Machine-learning estimates, not calculations

alpha-quartz SiO2 (P3221), Nb on Si's site next to interstitial H
functional: estimated HSE06 hybrid DFT
binding energy of the complex (energy cost of separating the pair) for (Nb_Si-H_i) (q = 0) formed from Nb_Si (q = 0) + H_i (q = 0): 2.48 eV

c-silicon, pair made of Se on a lattice site and Ag on a lattice site
functional: ML-predicted HSE06 hybrid DFT
binding energy of the complex (energy cost of separating the pair) for Fermi level at the conduction band minimum: 2.04 eV

monoclinic HZO (Pc, #7), pair made of a Ca-on-Zr substitution and an Al-on-Hf substitution, compositionally ordered alloy
functional: ML-estimated HSE06 hybrid DFT
binding energy of the complex (energy cost of separating the pair) for Fermi level at the host's own trapped hole's level: 1.03 eV

hexagonal gallium nitride, pair made of a Sr-on-Ga substitution and an Al-on-Ga substitution
functional: estimated HSE06 hybrid DFT
binding energy of the complex (energy cost of separating the pair) for (Al_Ga-Sr_Ga) (q = +1) formed from Al_Ga (q = 0) + Sr_Ga (q = +1): 0.14 eV

bixbyite indium(III) oxide, pair made of an In vacancy and a Cd-on-In substitution
functional: ML-estimated HSE06 hybrid DFT
binding energy of the complex (energy cost of separating the pair) for (Cd_In-V_In) (q = +1) formed from Cd_In (q = 0) + V_In (q = +1): 1.46 eV

monoclinic zirconium dioxide (P21/c, #14), pair made of a native O interstitial and Ni in an interstitial position
functional: ML-HSE06 hybrid DFT
binding energy of the complex (energy cost of separating the pair) for (Ni_i-O_i) (q = +3) formed from Ni_i (q = +2) + O_i (q = +1): 0.14 eV

m-hafnia, pair made of Cr in an interstitial position and a W-on-Hf substitution
functional: ML-predicted HSE06 hybrid DFT
binding energy of the complex (energy cost of separating the pair) for (W_Hf-Cr_i) (q = +4) formed from W_Hf (q = +2) + Cr_i (q = +2): -0.55 eV

tetragonal STO, pair made of a Sr vacancy and a Cd-on-Ti substitution
functional: surrogate HSE06 hybrid DFT
binding energy of the complex (energy cost of separating the pair) for (Cd_Ti-V_Sr) (q = 0) formed from Cd_Ti (q = 0) + V_Sr (q = 0): 0.83 eV

4H-silicon carbide, pair made of antisite Si on the C sublattice and a Sc-on-C substitution
functional: ML-predicted HSE06 hybrid DFT
binding energy of the complex (energy cost of separating the pair) for Fermi level at the valence band maximum: 0.83 eV

wurtzite aluminum nitride, pair made of a Ga-on-Al substitution and an As-on-N substitution
functional: ML-HSE06 hybrid DFT
binding energy of the complex (energy cost of separating the pair) for (As_N-Ga_Al) (q = +1) formed from As_N (q = +1) + Ga_Al (q = 0): 0.19 eV